# Output of a DFT surrogate

Formula & Symmetry & Theory & Result \\
\hline
Li3Si2 & P4/mbm & ML-r2SCAN & C66 39.1 GPa \\
Ac16 N8 S3 Zr1 & Imm2, no. 44 & ML-r2SCAN & reflectivity at 633 nm 42.6 % \\